According to ML-r2SCAN, triclinic GaCdVCa7O20 in P1 has a mean lattice thermal conductivity with one isotope of each element at 300 K by the Boltzmann equation in r2SCAN of 2.02 W/(m K). According to ML-r2SCAN+U, MgIrTeO6 in P4mm (at 300 K) has an isotopically pure lattice thermal conductivity of 28.5 W/(m K). At the ML-r2SCAN+rVV10 level, orthorhombic Ba3Mg6Zn6B2Mo3N18 in Pmn21 shows a mean lattice thermal conductivity with one isotope of each element at 300 K by the Boltzmann equation in r2SCAN of 4.2 W/(m K). At the ML-r2SCAN+rVV10 level, spinel Rh2CdO4 (temperature: 300) shows a mean lattice thermal conductivity with one isotope of each element at 300 K by the Boltzmann equation in r2SCAN of 27.0 W/(m K). According to ML-r2SCAN+rVV10, rhombohedral Re12Tl3Rb6K3Te29Se in R3 (temperature: 300) has a mean lattice thermal conductivity with one isotope of each element at 300 K by the Boltzmann equation in r2SCAN of 0.240 W/(m K). According to ML-r2SCAN, orthorhombic Mn5Ca2Sr5Ba3S15 in Pnma has a mean lattice thermal conductivity with one isotope of each element at 300 K by the Boltzmann equation in r2SCAN of 1.52 W/(m K). At the ML-r2SCAN level, Sr2MoRe2O12 in C2/c (temperature: 300) shows a mean lattice thermal conductivity with one isotope of each element at 300 K by the Boltzmann equation in r2SCAN of 0.96 W/(m K). According to ML-r2SCAN, hexagonal Gd3WO9B in P63 (evaluated at temperature T = 300 K) has an isotopically pure lattice thermal conductivity of 2.66 W/(m K). At the ML-r2SCAN level, monoclinic In3YS6 in P21/m shows a mean lattice thermal conductivity with one isotope of each element at 300 K by the Boltzmann equation in r2SCAN of 1.47 W/(m K). According to ML-r2SCAN+rVV10, BaMgCa2Sb2O in Cm (at 300 K) has an isotopically pure lattice thermal conductivity of 2.86 W/(m K). At the ML-r2SCAN level, tetragonal SnBeAs2 in P-4m2 (temperature: 300) shows a mean lattice thermal conductivity with one isotope of each element at 300 K by the Boltzmann equation in r2SCAN of 38 W/(m K). At the ML-r2SCAN level, monoclinic Ca3ZrO8La2 in C2/m (evaluated at temperature T = 300 K) shows an isotopically pure lattice thermal conductivity of 4.3 W/(m K). At the ML-r2SCAN+rVV10 level, monoclinic Cu2CdGeZrSe3 in Cm (evaluated at temperature T = 300 K) shows an isotopically pure lattice thermal conductivity of 1.73 W/(m K). According to ML-r2SCAN, monoclinic Ba2SCl2F8 in C2/c (evaluated at temperature T = 300 K) has an isotopically pure lattice thermal conductivity of 0.80 W/(m K). At the ML-r2SCAN level, monoclinic AlP2 in P21/c (temperature: 300) shows a mean lattice thermal conductivity with one isotope of each element at 300 K by the Boltzmann equation in r2SCAN of 30.6 W/(m K). According to ML-r2SCAN, Mg2TiO4 in P4122 (at 300 K) has an isotopically pure lattice thermal conductivity of 13.2 W/(m K).